Approximate values from a learned model.

Calculations on TaCo2Ni [Cmcm] with ML-r2SCAN meta-GGA yield a formation energy E_f calculated with spin–orbit coupling (SOC) of -0.19 eV per atom.
Calculations on In2GeS4 [C2/m] with ML-r²SCAN+rVV10 shifted to the HSE06 gap yield a predicted offset of the absorption onset above the band gap of 0.655 eV.
With ML-HSE06 hybrid DFT, we obtain for SrPdTi₂O₆ [Cmmm] a predicted min. direct gap of 2.32 eV.
Calculations on Ca₂LuIr₄Si₃ [P4̄m2] with ML-r2SCAN meta-GGA yield a single-crystal elastic constant C13 of 110 GPa.
Calculations on SrNbGeC [P-3m1] with ML-r2SCAN meta-GGA yield an ε″ (interband, 5 eV) of 7.67.
Calculations on C₁₂H₂₂As₂O₃S [Pc] with ML-r²SCAN+rVV10 shifted to the HSE06 gap yield a predicted offset of the absorption onset above the band gap of 0.076 eV.
Calculations on Ba₄PdSn₃ [Pmm2] with ML-r2SCAN meta-GGA yield a minimum plasma energy ħω_p of 0.68 eV.
Calculations on Sr₃Cu₄Al₄ [Immm] with ML-r2SCAN meta-GGA yield a bulk modulus under hydrostatic loading of 56 GPa.